{"compound": "MoNb₂O₆", "space_group": "P-42₁m", "method": "ML-r2SCAN", "mh* [m0]": 2.13}
{"compound": "H₁₈N₄O₈P₁₈S₂Zn", "space_group": "P-1", "method": "ML-r2SCAN+rVV10", "mh* [m0]": 7.0}
{"compound": "BrO₂Ta", "space_group": "Pnma", "method": "ML-r2SCAN+rVV10", "mh* [m0]": 2.02}
{"compound": "BiLaLi₂Te", "space_group": "R-3m", "method": "ML-r2SCAN", "mh* [m0]": 0.54}
{"compound": "Ca₂F₆Hg", "space_group": "I4/mmm", "method": "ML-r2SCAN", "mh* [m0]": 2.95}
{"compound": "LiMnP", "space_group": "P4/nmm", "method": "ML-r2SCAN", "mh* [m0]": 0.87}
{"compound": "BrCs₄I₃", "space_group": "Cmmm", "method": "ML-r2SCAN+rVV10", "mh* [m0]": 3.4}
{"compound": "Sr2CaH6", "space_group": "P-62m", "method": "ML-r2SCAN", "mh* [m0]": 0.96}
{"compound": "AlB₄₂GeMg₃Re₃", "space_group": "P2₁", "method": "ML-r2SCAN", "mh* [m0]": 1.56}
{"compound": "Cs₄GeS₆Sn", "space_group": "Cm", "system": "carriers: holes", "method": "ML-HSE06 with spin-orbit coupling where it matters, averaged at 300 K, over all directions", "direction-averaged hole mass from HSE06 [m0]": 5.4}
{"compound": "HN₃O₈", "space_group": "Cm", "method": "ML-r2SCAN+rVV10", "mh* [m0]": 9.0}
{"compound": "Ag₂CuO₄ReTe", "space_group": "P2₁2₁2₁", "method": "ML-r2SCAN", "mh* [m0]": 2.20}
{"compound": "Cu₄O₅W", "space_group": "Cmcm", "method": "ML-r2SCAN", "mh* [m0]": 2.70}
{"compound": "BaIr2Te2S6", "space_group": "P-1", "method": "ML-r2SCAN+rVV10", "mh* [m0]": 1.07}
{"compound": "C4H10IF2P", "space_group": "P21/c", "method": "ML-r2SCAN+rVV10", "mh* [m0]": 6.2}
{"compound": "C₁₄H₈N₄S₂", "space_group": "P2₁/c", "method": "ML-r2SCAN", "mh* [m0]": 4.7}